The ML-estimated Debye temperature θ_D of ErP2Ag2 is 317 kelvin.